| Compound | Space group | Theory | Remark | Result |
|---|---|---|---|---|
| MnNiMg6O8 | P4/mmm | ML-r²SCAN+U | - | mean electron effective mass 4.4 m_e |
| two-layer Hf2BiTe2 slab | - | ML-r²SCAN+rVV10 | this method failed a lab check | work of separation 0.369 J/m² |